Surrogate-model predictions

According to ML-estimated r2SCAN+rVV10, cubic YMg(110) on top of trigonal HfSe2(0001) (remark: this method failed a lab check: work of separation) has an ideal work of separation of 1.4 J/m².
According to ML-estimated r2SCAN+rVV10, C15 ZrW2(100) on top of hcp Tl(10-10) has an ideal work of separation of 2.5 J/m².
At the ML-estimated r2SCAN+rVV10 level, olivine-type BeAl2O4(100) on top of tetragonal MnO2(101) shows an ideal work of separation of 2.8 J/m².
At the ML-estimated r2SCAN+rVV10 level, R-3c GaF3(01-12) on Pnma LaBO3(101) shows an ideal work of separation of 1.1 J/m².